Surrogate-model predictions

When the Au_C-V_C complex in C (Fd-3m) is calculated with ML-predicted HSE06, the energy gain upon Au_C(-1) + v_C(-1) → Au_C–v_C(-2) is 6.99 eV. We ran ML-estimated HSE06 on the first-neighbour pair formed by an interstitial Cr atom and Sb occupying one Al site in wurtzite AlN (P63mc) and found that its neutral binding energy is 1.11 eV. We ran surrogate HSE06 on W occupying one Zr site immediately neighbouring one H atom in an interstitial position in monoclinic ZrO2 and found that its energy gain upon W_Zr(0) + H_i(+1) → W_Zr–H_i(+1) is 0.22 eV. When the Cr-on-Si substitution and interstitial Mn on neighbouring sites in diamond cubic Si is calculated with ML-predicted HSE06, the binding energy (positive if they attract) (Fermi level at the conduction band's bottom) is 0.75 eV. When the first-neighbour pair formed by Ga occupying one C site and Sc on the Si sublattice in 4H-SiC is calculated with ML-estimated HSE06, the fixed-charge binding energy for Ga_C(+1) + Sc_Si(-1) → Ga_C–Sc_Si(0) is 1.14 eV. When Ge on Cd's site next to interstitial Cr in zinc-blende CdTe (F-43m) is calculated with ML-predicted HSE06, the Fermi-level-dependent binding energy at the conduction band's bottom is 0.53 eV. When Ag on Ga's site next to Li on Ga's site in β-Ga2O3 is calculated with estimated HSE06, the complex binding energy for total charge +1 is 1.22 eV. We ran ML-HSE06 on Al on Sc's site next to Cd on Sc's site in cubic Sc2O3 (Ia-3) and found that its E_B (neutral) is 0.28 eV. We ran surrogate HSE06 on Mn on Hf's site next to Sn on Hf's site in monoclinic HfO2 and found that its binding energy at E_F = the host's own trapped hole's level is 0.07 eV. We ran ML-HSE06 hybrid DFT on Ca on Al's site next to interstitial vanadium (V, which isn't a vacancy) in rhombohedral LaAlO3 (R-3c) and found that its binding energy (positive if they attract) (Ca_Al(-1) + vanadium_i(0) → Ca_Al–vanadium_i(-1)) is 0.39 eV. When the nearest-neighbour pair of a single Na atom replacing In and La at a site normally held by In in bixbyite In2O3 is calculated with ML-estimated HSE06, the reaction energy gain for La_In(0) + Na_In(+1) → La_In–Na_In(+1) is 0.79 eV. When zirconium replacing a tungsten atom next to an iron atom at an interstitial site in 2H-WS2 is calculated with ML-estimated HSE06, the charge-conserving binding energy for Zr_W(-2) + Fe_i(+1) → Zr_W–Fe_i(-1) is 1.24 eV.